# ML estimates for real and hypothetical materials (not first-principles results)

Task: estimate the ML-r2SCAN and r2SCAN+rVV10 result for BiPoS5 (P1).
Answer: highest longitudinal-optic (LO) polar mode frequency 463 1/cm